Surrogate-model predictions

surrogate r2SCAN gives interstitially diffusing Hf carrying total charge +4 in CdTe (zinc-blende) a hopping barrier for long-range diffusion of 1.59 eV.
estimated hybrid DFT (HSE06) gives interstitial vanadium diffusion in diamond-cubic C (+3 charge state) a migration barrier of 2.48 eV.
ML-predicted HSE06 predicts that Ca interstitial in the +2 charge state in Y3Al5O12 (Ia-3d) (garnet) has a rate-limiting migration barrier of 0.92 eV.
ML-r2SCAN gives the +2 state of interstitial Fe atoms in HfSiO4 (I41/amd) (zircon-type) a migration barrier of 0.67 eV.
surrogate HSE06 predicts that Co_i with charge +2 in ZnS (zinc-blende) has an activation energy for migration of 0.56 eV.
ML-r2SCAN predicts that interstitially diffusing Fe in the +3 charge state in TiO2 (P42/mnm) (rutile) has an activation energy for migration of 1.3 eV.
estimated r2SCAN predicts that the Cd_Ir-V_Ir pair in Ir (fcc) has a hopping barrier for long-range diffusion of 2.5 eV.
estimated r2SCAN gives the +1 state of interstitial Na in LiTaO3 (rhombohedral) a diffusion barrier of 1.44 eV.